Learned estimates of DFT results for known or invented materials:

Crystal & Space group & Functional & Predicted band gap [eV] \\
\hline
La2Mg8In2Ga4Co & P1 & ML-r²SCAN & 0.00 \\
monoclinic ZnAs$_{2}$S$_{4}$ & #14 & ML-r²SCAN & 2.04 \\
hexagonal HfMoZr$_{2}$ & #189 & ML-r²SCAN & 0.00 \\
cubic KIrBiH$_{6}$ & #216 & ML-r²SCAN & 0.00 \\